Estimated by a model fitted to DFT

- β-Ga2O3, Be_Ga-Be_i complex: ML-estimated HSE06 (remark: shallow levels aren't counted) position of the +2/+1 level above the VBM 0.09 eV
- tetragonal SrTiO3 [I4/mcm], complex of indium on the strontium site and phosphorus substituting for oxygen: ML-predicted HSE06 (remark: shallow levels aren't counted) transition level above valence band (+2/0) 2.07 eV
- zinc-blende InP [F-43m], complex of beryllium replacing an indium atom and gallium in place of one phosphorus atom: ML-predicted HSE06 (remark: shallow levels aren't counted) +1/0 thermodynamic level (from VBM) 0.46 eV
- β-Si3N4, Ga_Si substitution paired with a carbon interstitial: ML-predicted HSE06 (remark: shallow levels aren't counted) transition level for -1/-2 relative to the VBM 4.25 eV
- rock-salt MgO, antimony atom occupying a magnesium site paired with the oxygen vacancy: surrogate HSE06 (remark: shallow levels aren't counted) position of the +2/+1 level above the VBM 3.2 eV
- In0.5Ga0.5As, with In and Ga in alternate (001) planes (the real alloy is mostly random), Ti in place of one In atom beside Mo replacing a Ga atom: surrogate HSE06 (remark: shallow levels aren't counted) energy of the +2/+1 transition above the valence band top 0.23 eV
- 2H-WSe2, vanadium interstitial next to a W monovacancy: estimated DFT-HSE06 (remark: shallow levels aren't counted) charge-state transition level (2-/-) referenced to the VBM 1.33 eV
- monoclinic HfO2, Li replacing a Hf atom paired with a Cu_i interstitial: ML-HSE06 (remark: shallow levels aren't counted) E(-1/-2) − E_VBM 3.4 eV
- HfSiO4 [I41/amd], nearest-neighbour configuration of an interstitial Fe atom and Al substituting for Si: ML-estimated HSE06 (remark: shallow levels aren't counted) (+2/+1) level measured from the valence band maximum 2.11 eV
- 4H-SiC, complex of substitutional Mg on the Si sublattice and Te in place of one Si atom: ML-HSE06 (remark: shallow levels aren't counted) 0/-1 level, VBM-referenced 3 eV
- diamond (C), one Mg atom in place of a host C atom paired with one Zn atom in place of a host C atom at nearest-neighbour distance: estimated HSE06 (remark: shallow levels aren't counted) E(+1/0) − E_VBM 0.87 eV
- wurtzite beryllium monoxide [P6_3mc, no. 186], arsenic substitutional on oxygen paired with an interstitial vanadium atom: ML-HSE06 (remark: shallow levels aren't counted) (2-/3-) triple acceptor level above the valence band 9.5 eV
- rutile SnO2, Na_Sn-Zn_Sn complex: ML-HSE06 (remark: shallow levels aren't counted) transition level above valence band (-3/-4) 2.33 eV
- cubic BAs, Al on the B sublattice immediately neighbouring the B vacancy: ML-estimated HSE06 (remark: shallow levels aren't counted) ε(-1/-2) referenced to the valence band edge 1.18 eV
- alpha-Al2O3, 1NN complex of the Na_i defect with the Mn interstitial: ML-predicted HSE06 (remark: shallow levels aren't counted) transition level above valence band (+5/+4) 0.39 eV
- wurtzite ZnO [P63mc], substitutional S on the O sublattice paired with interstitial F: ML-HSE06 (remark: shallow levels aren't counted) location of ε(+3/+1) above the valence band edge 0.35 eV